a-ZrO₂-La₂O₃-TiO₂ (molar ratio 70.5:13.6:15.9) was studied in ML-r2SCAN+rVV10 (remark: a learned potential made the glass), where its density (d) equals 5.51 g/cc.
Within ML-r2SCAN+rVV10, a-ZnO-In₂O₃-Ga₂O₃ (27 mol% In₂O₃ and 14.9 mol% Ga₂O₃, balance ZnO) (remark: a learned potential made the glass) is found to have a density (d) of 6.07 g/cc.
amorphous Co₄₅Fe₄₁P₁₄ alloy was studied in ML-r2SCAN (remark: a learned potential made the glass), where its density (d) equals 7.82 g/cc.
a-Ge₅₉S₂₁Te₂₀ was studied in ML-r2SCAN+rVV10 (remark: a learned potential made the glass), where its density (d) equals 4.77 g/cc.
Within ML-r2SCAN+rVV10, a-GeO₂-TiO₂ (33 mol% TiO₂, balance GeO₂) (remark: a learned potential made the glass) is found to have a density (d) of 3.72 g/cc.
a-ZrO₂-ZnO (molar ratio 68:32) was studied in ML-r2SCAN+rVV10 (remark: a learned potential made the glass), where its density (d) equals 5.54 g/cc.
Within ML-r2SCAN+rVV10, amorphous Sr76Ge24 oxide (remark: a learned potential made the glass) is found to have a density (d) of 4.56 g/cc.
Within ML-r2SCAN+rVV10, amorphous Co54B46 oxide (remark: a learned potential made the glass) is found to have a density (d) of 3.82 g/cc.
amorphous Y₅₄Fe₂₃B₂₃ alloy was studied in ML-r2SCAN (remark: a learned potential made the glass), where its density (d) equals 4.77 g/cc.
a-Al₂O₃-GeO₂-WO₃-La₂O₃ (molar ratio 38.8:25.4:25.4:10.4) was studied in ML-r2SCAN+rVV10 (remark: a learned potential made the glass), where its density (d) equals 4.69 g/cc.
a-S₄₇Hf₃₄Sb₁₉ was studied in ML-r2SCAN+rVV10 (remark: a learned potential made the glass), where its density (d) equals 7.81 g/cc.
Within ML-r2SCAN+rVV10, amorphous Zn67In16W10Zr7 oxide (remark: a learned potential made the glass) is found to have a density (d) of 6.15 g/cc.
Within ML-r2SCAN+rVV10, a-Se₄₈Nb₃₄Zn₁₈ (remark: a learned potential made the glass) is found to have a density (d) of 5.89 g/cc.
Within ML-r2SCAN+rVV10, amorphous Al52Fe33Ba15 oxynitride with 8% N (remark: a learned potential made the glass) is found to have a density (d) of 4.08 g/cc.
Within ML-r2SCAN, amorphous Co₅₂Fe₁₈B₁₈Nb₁₂ alloy (remark: a learned potential made the glass) is found to have a density (d) of 8.22 g/cc.
a-HfO₂-SiO₂-Sc₂O₃ (molar ratio 53.5:39.6:7) was studied in ML-r2SCAN+rVV10 (remark: a learned potential made the glass), where its density (d) equals 6.04 g/cc.
Within ML-r2SCAN+rVV10, a-ZnO-TiO₂ (molar ratio 76:24) (remark: a learned potential made the glass) is found to have a density (d) of 5.15 g/cc.
a-Al₂O₃-SiO₂-BaO-CaO (molar ratio 40.8:23.9:21.1:14.1) was studied in ML-r2SCAN+rVV10 (remark: a learned potential made the glass), where its density (d) equals 3.34 g/cc.
a-Si₀.₅₅Al₀.₄₅O₀.₆₃N₀.₇₇ was studied in ML-r2SCAN+rVV10 (remark: a learned potential made the glass), where its density (d) equals 2.97 g/cc.
Within ML-r2SCAN+rVV10, a-SiO₂-In₂O₃-Ga₂O₃ (molar ratio 65.8:27.5:6.7) (remark: a learned potential made the glass) is found to have a density (d) of 4.37 g/cc.
amorphous Sb6Te76Se18 was studied in ML-r2SCAN+rVV10 (remark: a learned potential made the glass), where its density (d) equals 5.60 g/cc.
Within ML-r2SCAN+rVV10, a-ZnO-WO₃-In₂O₃-Ga₂O₃ (molar ratio 75.5:18.1:3.7:2.7) (remark: a learned potential made the glass) is found to have a density (d) of 6.09 g/cc.
Within ML-r2SCAN+rVV10, amorphous Zn75W14Ge11 oxide (remark: a learned potential made the glass) is found to have a density (d) of 5.80 g/cc.
Within ML-r2SCAN+rVV10, a-Y₂O₃-HfO₂-SiO₂-La₂O₃ (molar ratio 50:26.6:17.2:6.2) (remark: a learned potential made the glass) is found to have a density (d) of 5.78 g/cc.
Within ML-r2SCAN, amorphous Cu54Hf24W9Al13 (remark: a learned potential made the glass) is found to have a density (d) of 10.90 g/cc.
Within ML-r2SCAN, amorphous W₇₁B₂₄Ta₅ alloy (remark: a learned potential made the glass) is found to have a density (d) of 16.65 g/cc.
Within ML-r2SCAN+rVV10, a-Se₄₁Ge₃₀Te₂₉ (remark: a learned potential made the glass) is found to have a density (d) of 4.70 g/cc.
Within ML-r2SCAN, amorphous Hf55Ta32Si13 (remark: a learned potential made the glass) is found to have a density (d) of 13.74 g/cc.
amorphous Fe₅₃Zr₂₂Si₁₈Mo₇ alloy was studied in ML-r2SCAN (remark: a learned potential made the glass), where its density (d) equals 7.00 g/cc.
a-Ta₂O₅-SiO₂-ZnO-ZrO₂ (molar ratio 38.9:38.9:13.9:8.3) was studied in ML-r2SCAN+rVV10 (remark: a learned potential made the glass), where its density (d) equals 5.88 g/cc.
Within ML-r2SCAN+rVV10, a-SnO₂-BaO (molar ratio 89:11) (remark: a learned potential made the glass) is found to have a density (d) of 6.35 g/cc.
Within ML-r2SCAN, amorphous La₄₃Y₃₉Ti₁₈ alloy (remark: a learned potential made the glass) is found to have a density (d) of 5.38 g/cc.